# Properties predicted by machine learning for real and hypothetical materials (not first-principles results)

ML-r²SCAN run on orthorhombic NiPt₅Zn₂ (Pbam, No. 55) finished: plasma frequency ω_p = 4.5 eV
ML-r²SCAN run on monoclinic La₂Co₇Zn₃ (P2/m, No. 10) finished: plasma frequency ω_p = 3.0 eV
an ML model of the bands' velocities (r2SCAN, with PBEsol's spin-orbit correction) run on tetragonal Ta₄₂Al₄CrCu₇Au₇ (P4/nmm, No. 129) finished: plasma energy ħω_p (r2SCAN) = 2.8 eV
ML-r²SCAN run on tetragonal VNi₂Al₃ (P4/mmm, No. 123) finished: plasma frequency ω_p = 3.5 eV
ML-r²SCAN run on monoclinic Y₁₆MgNb₂₄Pt₇ (P2, No. 3) finished: plasma frequency ω_p = 2.0 eV
ML-r²SCAN run on tetragonal Ti₂Au₅Cu (I4/mmm, No. 139) finished: plasma frequency ω_p = 3.5 eV
ML-r²SCAN run on monoclinic I₃Rh₂Ga₄ (C2/m, No. 12) finished: plasma frequency ω_p = 2.4 eV
ML-r²SCAN run on rhombohedral Sr₂Ni₆BP (R3̄m, No. 166) finished: plasma frequency ω_p = 2.2 eV
ML-r²SCAN run on Co2OsGe4 (I41/a) finished: plasma frequency ω_p = 2.1 eV
ML-r²SCAN run on tetragonal TiGa₂Al (I4̄m2, No. 119) finished: plasma frequency ω_p = 4.6 eV
ML-r²SCAN run on orthorhombic LaCuGa₂Si (Imm2, No. 44) finished: plasma frequency ω_p = 3.5 eV
ML-r²SCAN run on tetragonal Ta₅Ni₄P₄ (I4/m, No. 87) finished: plasma frequency ω_p = 2.5 eV
ML-r²SCAN run on rhombohedral Sc₄SiGa₃ (R3̄m, No. 166) finished: plasma frequency ω_p = 3.7 eV
ML-r2SCAN+rVV10 run on PbLu4Se3 (I4/mmm) finished: plasma frequency ω_p = 4.3 eV
ML-r²SCAN run on C15b Laves phase MgCu₄Sn finished: plasma frequency ω_p = 4.2 eV
ML-r²SCAN run on orthorhombic Ba₃LaPtAu (Pmc2₁, No. 26) finished: plasma frequency ω_p = 1.7 eV
ML-r²SCAN run on K3Ta3V8Au16 (P6/mmm) finished: plasma frequency ω_p = 2.4 eV
ML-r²SCAN run on tetragonal Pd₁₂In₃Ge (P4/mmm, No. 123) finished: plasma frequency ω_p = 4.0 eV
ML-r²SCAN run on monoclinic Zr₄CS₅ (C2/m, No. 12) finished: plasma frequency ω_p = 3.0 eV
ML-r2SCAN, from the Fermi surface run on hexagonal Mo₄PS₈ (P6̄m2, No. 187) finished: average unscreened plasma frequency = 1.7 eV
ML-r²SCAN run on La4NSeS2 (P2/m) finished: plasma frequency ω_p = 3.1 eV
ML-r2SCAN+rVV10 run on K3U3NpS8 (R-3m) finished: plasma frequency ω_p = 0.8 eV
ML-r2SCAN+rVV10 run on La2PtSb2 (P63mc) finished: plasma frequency ω_p = 0.8 eV
ML-r²SCAN run on tetragonal Y₂CrCoGe₂ (I4̄2m, No. 121) finished: plasma frequency ω_p = 1.9 eV
ML-r²SCAN run on Mg3Ge3Pd2O8 (P-43m) finished: plasma frequency ω_p = 1.6 eV
ML-r²SCAN run on orthorhombic Al₈Fe₈GeRh₃ (Pnnm, No. 58) finished: plasma frequency ω_p = 2.4 eV
ML-r²SCAN run on cubic CaGaAu₄ (F4̄3m, No. 216) finished: plasma frequency ω_p = 4.9 eV
ML-r²SCAN run on Cr2Tc4As3Pd24 (P1) finished: plasma frequency ω_p = 2.1 eV
ML-r²SCAN run on Zn4In3Ni2Ir2 (I4/mmm) finished: plasma frequency ω_p = 5.1 eV
ML-r²SCAN run on Ba2Ca2Ni3N5 (C2/m) finished: plasma frequency ω_p = 1.6 eV
ML-r²SCAN run on orthorhombic Sc₃UMn₂Ag₂Pd (Pmc2₁, No. 26) finished: plasma frequency ω_p = 2.0 eV
ML-r²SCAN run on rhombohedral Ag₆Y₈Sn (R3̄, No. 148) finished: plasma frequency ω_p = 1.9 eV